Properties predicted by machine learning for known or invented materials (not first-principles results):

ML-r2SCAN, quasi-harmonic to first order run on Y4InGa3 (Pmm2) finished: mean linear thermal expansion coefficient at 300 K from r2SCAN = 11.7 ppm/K
ML-r2SCAN+rVV10 with HSE06 band edges run on cubic CdS (110)/orthorhombic SrSnO3 (001) junction finished: E_v(CdS) - E_v(SrSnO3) = 1.33 eV
ML-DFT (PBEsol) run on Cu1 Ge3 Mn1 Sn3 Zr10(11-22) surface (P6_3/mcm, hexagonal) finished: electron work function = 3.90 eV
ML-r2SCAN+rVV10 run on Ge1 H8 O8 Sr2 (P2_1/c, monoclinic) finished: compression modulus = 56 GPa